Surrogate-model predictions

the orthorhombic SrSn (111)/tetragonal Ca4As2O (001) interface was studied in ML-estimated r²SCAN+rVV10 (remark: this method failed a lab check: work of separation), where its work of separation equals 0.63 J/m².
the orthorhombic perovskite-type LaGaO3 (010)/TiN (001) interface was studied in ML-estimated r²SCAN+rVV10 (remark: this method failed a lab check: a work of adhesion's change between two substrates), where its work of separation equals 2.96 J/m².
Within ML-estimated r²SCAN+rVV10, P63/mmc TaS2(0001) on I4/mcm Ta5Si3(110) is found to have a work of separation of 2.4 J/m².
the perovskite Ti3AlC (111)/rhombohedral B6P (0001) interface was studied in ML-estimated r²SCAN+rVV10 (remark: this method failed a lab check: work of separation), where its work of separation equals 4.85 J/m².